cubic LiPd₃In₄ (Im3̄m, #229)
functional: ML-r2SCAN+rVV10
density: 9.4 g/cm³

triclinic Ca₂(HF₂)(PF₆)F₂ (P1̄, #2)
functional: ML-r2SCAN+rVV10
density: 3.01 g/cm³